Learned estimates of DFT results for real and hypothetical materials (not simulated directly)

With ML-r2SCAN+U, we obtain for Ca2MoF8 (space group C2/m) a predicted band gap of 2.14 eV.
Calculations on N(In) in ordered Ga0.75In0.25N (space group Pm) with ML-hybrid DFT (HSE06) (remark: further charges may be stable) yield a transition level above valence band (0/-1) of 1.93 eV.
Calculations on Rb4MnBr7 (space group C2/m) with ML-hybrid DFT (HSE06) yield a predicted band gap of 1.09 eV.
Calculations on FrNa(NO3)2 (space group C2/c) with ML-DFT (r2SCAN) yield a mean electron effective mass of 2.9 electron masses.
Calculations on Pr4Al2Co7Ge6Bi3 (space group Cmcm) with ML-DFT (r2SCAN) yield a plasma frequency of 2.26 eV.
With ML-r2SCAN with hybrid band edges, we obtain for the SiO2/4H-SiC insulator-semiconductor interface (remark: a learned potential made the glass; this method failed a lab check) an electron barrier of 3.11 eV.
Calculations on Zn2Ni11O13 (space group Immm) with ML-hybrid DFT (HSE06) yield a predicted band gap of 4.01 eV.
Calculations on LiPdBeBC2 (space group Pmma) with ML-DFT (r2SCAN) yield a shear modulus of 97 GPa.